compound & symmetry & method & shear modulus [GPa] \\
\hline
CsIn2Sb2 & F-43m & ML-r2SCAN+D4 & 8.6 \\